Machine-learning estimates for possibly hypothetical materials:

[ML-r²SCAN+rVV10] Nb4O5 (100) (P42/nmc)/C (0001) (P63/mmc) interface: work function difference (Nb4O5 minus C) = -0.16 eV
[ML-r²SCAN+rVV10] ZrGe (010) (Pnma)/ScS (100) (Fm-3m) interface: work function difference (ZrGe minus ScS) = 1.11 eV
[ML-r²SCAN+rVV10] I4/mcm W2B(001) on C2/m TiO(20-1): work function difference (W2B minus TiO) = 2.36 eV
[ML-r²SCAN+rVV10] Im-3m Mo(110) on C2/m NbSb2(20-1): work function difference (Mo minus NbSb2) = -0.10 eV
[ML-r²SCAN+rVV10] Fm-3m HfN(100) on I4/mcm Ta2Si(101): work function difference (HfN minus Ta2Si) = -1.84 eV
[ML-r²SCAN+rVV10] V2C (110) (Pbcn)/Tb (10-10) (P63/mmc) interface: work function difference (V2C minus Tb) = 0.34 eV
[ML-r²SCAN+rVV10] Na (110) (Im-3m)/Zr5Te4 (100) (I4/m) interface: work function difference (Na minus Zr5Te4) = -0.65 eV
[ML-r²SCAN+rVV10] PrPt2 (100) (Fd-3m)/Nb2AlC (0001) (P63/mmc) interface: work function difference (PrPt2 minus Nb2AlC) = -0.60 eV
[ML-r²SCAN+rVV10] RhTe (10-10) (P63/mmc)/Cu (100) (Fm-3m) interface, coincidence cell 4: work function difference (RhTe minus Cu) = 0.15 eV
[ML-r²SCAN+rVV10] ThGe (100) (Fm-3m)/Co (10-10) (P63/mmc) interface: work function difference (ThGe minus Co) = -0.95 eV
[ML-r²SCAN+rVV10] I41md TaP(001) on P42/mnm MoO2(101): work function difference (TaP minus MoO2) = 0.95 eV
[ML-r²SCAN+rVV10] Im-3m Fe(100) on P-3m1 HfTe2(0001): work function difference (Fe minus HfTe2) = -1.03 eV
[ML-r²SCAN+rVV10] Al (110) (Fm-3m)/ThGe (100) (Fm-3m) interface: work function difference (Al minus ThGe) = 0.33 eV
[ML-r²SCAN+rVV10] Na (111) (Im-3m)/Ti5Si3 (0001) (P63/mcm) interface: work function difference (Na minus Ti5Si3) = -0.92 eV
[ML-r²SCAN+rVV10] NbGe2 (10-10) (P6222)/Cu (100) (Fm-3m) interface, coincidence cell 2: work function difference (NbGe2 minus Cu) = -0.60 eV
[ML-r²SCAN+rVV10] In (101) (I4/mmm)/YGe3 (010) (Cmcm) interface: work function difference (In minus YGe3) = 0.25 eV
[ML-r²SCAN+rVV10] C2/m Ni3Sn4(001) on Fm-3m CoSi2(110): work function difference (Ni3Sn4 minus CoSi2) = -0.62 eV
[ML-r²SCAN+rVV10] ZrN (100) (Fm-3m)/WSi2 (001) (I4/mmm) interface: work function difference (ZrN minus WSi2) = -2.50 eV
[ML-r²SCAN+rVV10] Pm-3m TbZn(111) on Pm-3m NdCd(110): work function difference (TbZn minus NdCd) = 0.17 eV
[ML-r²SCAN+rVV10] Pt (111) (Fm-3m)/Pt2B (10-10) (P63/mmc) interface: work function difference (Pt minus Pt2B) = 0.44 eV
[ML-r²SCAN+rVV10] Li (111) (Im-3m)/CuAl (11-2) (C2/m) interface, coincidence cell 3: work function difference (Li minus CuAl) = -1.51 eV
[ML-r²SCAN+rVV10] MnIr (110) (P4/mmm)/Ta2Se3 (10-1) (P21/m) interface: work function difference (MnIr minus Ta2Se3) = 0.24 eV
[ML-r²SCAN+rVV10] YB4 (001) (P4/mbm)/NiSi (011) (Pnma) interface: work function difference (YB4 minus NiSi) = -0.56 eV
[ML-r²SCAN+rVV10] Fm-3m DyH2(110) on Pm-3m TmIn3(111): work function difference (DyH2 minus TmIn3) = -2.15 eV
[ML-r²SCAN+rVV10] HfMo2 (111) (Fd-3m)/LaRu2 (100) (Fd-3m) interface: work function difference (HfMo2 minus LaRu2) = 0.95 eV
[ML-r²SCAN+rVV10] V (100) (Im-3m)/YGe3 (010) (Cmcm) interface: work function difference (V minus YGe3) = -1.43 eV
[ML-r²SCAN+rVV10] TiSi2 (001) (Cmcm)/ZrTe5 (010) (Cmcm) interface: work function difference (TiSi2 minus ZrTe5) = -0.03 eV
[ML-r²SCAN+rVV10] P42/mnm TaO2(100) on C2/m Ni3Sn4(001): work function difference (TaO2 minus Ni3Sn4) = 0.26 eV
[ML-r²SCAN+rVV10] CuAl (001) (C2/m)/Pt (111) (Fm-3m) interface: work function difference (CuAl minus Pt) = -1.62 eV
[ML-r²SCAN+rVV10] ZrSi (010) (Cmcm)/TaN (11-20) (P-62m) interface: work function difference (ZrSi minus TaN) = -1.45 eV
[ML-r²SCAN+rVV10] Fm-3m Al(100) on Pm-3m ScRh3(111): work function difference (Al minus ScRh3) = -0.09 eV
[ML-r²SCAN+rVV10] FeRh (100) (Pm-3m)/Pt2Si (101) (I4/mmm) interface: work function difference (FeRh minus Pt2Si) = -0.89 eV